Approximate values from a learned model for materials that may not exist

- ReCoRhCu (Pmmm): ML-r²SCAN enthalpy of formation 0.10 eV per atom
- Ta(110) on BaWO4(101) (scheelite structure): ML-r²SCAN+rVV10 with HSE06 band edges Schottky barrier to the conduction band 1.25 eV
- Zn2AlO2N (Cmc2_1), chlorine substituting for oxygen (Cl(O)), in the growth limit that most favours this defect: ML-r²SCAN with HSE06 band edges (remark: further charges may be stable) defect formation energy E^f for a mid-gap Fermi level 0.72 eV
- TiVGaC (P6_3mc), (11-20) slab: ML-RPBE nitrogen adsorption energy calculated with the RPBE functional -1.45 eV
- Au3Zn contact on Ge (111): ML-r²SCAN interfacial energy γ 0.47 J m⁻²
- Sr2CaB6O12 (P-1): ML-r²SCAN+rVV10 bulk modulus 67 GPa
- Sr12P5N2 (C2/m): ML-r²SCAN+rVV10 bulk modulus 35.5 GPa
- Ga3SiCN3 (P3m1), nitrogen vacancy (V(N)): ML-r²SCAN with HSE06 band edges (remark: further charges may be stable) ε(+1/0) − Ev 2.90 eV
- Ti2SiC (P6_3/mmc): ML-r²SCAN, quasi-harmonic to first order mean linear thermal expansion coefficient at 300 K from r2SCAN 7.1 ppm/K
- BaRa3Al4Si4O16F4 (Pmm2): ML-r²SCAN static relative permittivity 9.1
- Ba3Sr9Ir4O20 (P4/mmm): ML-r²SCAN estimated bandgap 0.00 eV
- Y2SiSnSb2 (Pma2): ML-r²SCAN estimated bandgap 0.00 eV
- ζ-Fe2N-type V2C (110)–W (110) interface: ML-r²SCAN+rVV10 (remark: this method failed a lab check) W_sep 4.92 J m⁻²
- Be3Zn8Ni3O14 (Pm): ML-DD-r²SCANH with spin-orbit coupling estimated bandgap 3.50 eV
- MgHf3Pd2 (P4/mmm): ML-r²SCAN estimated bandgap 0.00 eV
- NaLaMgTeO6 (P2_1/m): ML-r²SCAN enthalpy of formation -2.41 eV per atom
- tetragonal V8N (100) on cubic BaSnO3 (100): ML-r²SCAN+rVV10 with HSE06 band edges (remark: this method failed a lab check) Schottky barrier to the conduction band -0.74 eV
- Y3Pd3Al2 (P6_3/mcm): ML-r²SCAN electron-phonon resistivity at 300 K 67 μΩ-cm
- amorphous Si41Co39Ta20 oxide: ML-r²SCAN (remark: a learned potential made the glass) static relative permittivity 8.5
- Sc2H12C9O12F6 (C2/m): ML-r²SCAN+rVV10 effective mass of electrons 6.9 m_e
- MgSnAs2 (I-42d), holmium substituting for magnesium (Ho(Mg)), in the growth limit that most favours this defect: ML-r²SCAN+rVV10 with HSE06 band edges (remark: further charges may be stable) defect formation energy E^f for a mid-gap Fermi level 1.48 eV
- amorphous Bi56Si44 oxide: ML-r²SCAN (remark: a learned potential made the glass) static relative permittivity 15.4
- a-AsPSe (atomic ratio As:P:Se = 23:42:35): ML-r²SCAN+rVV10 (remark: a learned potential made the glass) energy of formation ΔEf 0.07 eV per atom
- HgAl2SiO6 (C2): ML-r²SCAN r2SCAN high-frequency relative permittivity 3.40